# Learned estimates of DFT results for possibly hypothetical materials (not first-principles results)

* Nd2O2Te (space group I4/mmm), Sc on Nd's site: an ML model of the study of a defect (r²SCAN, against HSE06's band edges) (remark: further charges may be stable) defect's formation energy in mid-gap, under the growth that favours it 0.5 eV